Rough figures, taken from calculations and perturbed at random

ZnSe [F-43m], Ga migration by the interstitial mechanism, zinc-blende, charge +1; approximate DFT (r2SCAN); 3D migration barrier: 1.06 eV
cubic BAs [F-43m], Be on B's site next to interstitial H; approximate hybrid DFT (HSE06); E$_b$ (energy released on pairing) for neutral pair from neutral constituents: 1.25 eV
monoclinic ZrO$_2$, Ge$_\text{Zr}$-Ti$_\text{Zr}$ pair; approximate hybrid DFT (HSE06); E$_b$ (energy released on pairing) for (Ge$_\text{Zr}$–Ti$_\text{Zr}$)$^{0}$ formed from Ge$_\text{Zr}^{0}$ + Ti$_\text{Zr}^{0}$: 0.58 eV
HfZrO$_4$ [Pc], La$_\text{Hf}$-Si$_\text{Hf}$ pair, alloy in an ordered configuration; approximate hybrid DFT (HSE06) (remark: the host may rearrange around La_Hf–Si_Hf(+1)); (+1/0) level relative to the valence band maximum: 0.81 eV
InGaZnO$_4$ [P2/m], V$_\text{Zn}$-H$_\text{i}$ pair, alloy in an ordered configuration; approximate hybrid DFT (HSE06); E$_b$ (energy released on pairing) for Fermi energy at mid-gap: 2.36 eV
θ-Al$_2$O$_3$, diffusion of interstitial Zr, q = +2; approximate hybrid DFT (HSE06); migration barrier along [0 0 1]: 1.81 eV
hexagonal GaN, C$_\text{Ga}$-Zn$_\text{Ga}$ pair; approximate hybrid DFT (HSE06); E$_b$ (energy released on pairing) for Fermi energy at mid-gap: 0.56 eV
CaF$_2$ [Fm$\bar{3}$m], Y$_\text{Ca}$-Y$_\text{Ca}$ pair; approximate hybrid DFT (HSE06) (remark: the host may rearrange around Y_Ca–Y_Ca(-2); the host may rearrange around Y_Ca(-1)); E$_b$ (energy released on pairing) for (Y$_\text{Ca}$–Y$_\text{Ca}$)$^{-2}$ formed from Y$_\text{Ca}^{-1}$ + Y$_\text{Ca}^{-1}$: 0.81 eV
wurtzite ZnO [P63mc], In on Zn's site next to interstitial H; approximate hybrid DFT (HSE06); (+2/0) level relative to the valence band maximum: 2.66 eV
zincblende ZnS, diffusion of interstitial Cr, q = +1, unpaired electrons: 5; approximate hybrid DFT (HSE06); 3D migration barrier: 0.13 eV
monoclinic HfO$_2$, C$_\text{O}$-Sr$_\text{Hf}$ pair; approximate hybrid DFT (HSE06) (remark: the host may rearrange around C_O–Sr_Hf(+1)); E$_b$ (energy released on pairing) for (C$_\text{O}$–Sr$_\text{Hf}$)$^{+1}$ formed from C$_\text{O}^{+3}$ + Sr$_\text{Hf}^{-2}$: 2.43 eV
4H-SiC [P63mc], vacancy of C next to a vacancy of Si; approximate hybrid DFT (HSE06) (remark: v_Si can rearrange into a lower defect); E$_b$ (energy released on pairing) for (V$_\text{C}$–V$_\text{Si}$)$^{+1}$ formed from V$_\text{C}^{+2}$ + V$_\text{Si}^{-1}$: 2.78 eV
HfSiO4 [I41/amd], La on Hf's site next to Ti on Hf's site; approximate hybrid DFT (HSE06); E$_b$ (energy released on pairing) for (La$_\text{Hf}$–Ti$_\text{Hf}$)$^{+1}$ formed from La$_\text{Hf}^{+1}$ + Ti$_\text{Hf}^{0}$: 0.49 eV
2H-MoS$_2$ [P6$_3$/mmc], F$_\text{S}$-Ti$_\text{Mo}$ pair; approximate hybrid DFT (HSE06); E$_b$ (energy released on pairing) for Fermi energy at the valence band edge: 0.84 eV
β-Ga$_2$O$_3$ [C2/m], C$_\text{O}$-Ge$_\text{Ga}$ pair; approximate hybrid DFT (HSE06) (remark: the host may rearrange around C_O–Ge_Ga(+7); C_O–Ge_Ga(+7) may not be converged; C_O–Ge_Ga(+5) may not be converged; the host may rearrange around C_O–Ge_Ga(+5)); (+7/+5) level relative to the valence band maximum: 0.59 eV
wurtzite AlN, C$_\text{N}$; approximate hybrid DFT (HSE06); (+1/0) level relative to the valence band maximum: 0.98 eV